Neural-network predictions

Calculations on In3FeH16O14 (space group Immm) with ML-r2SCAN+U yield a shear modulus of 33.5 GPa.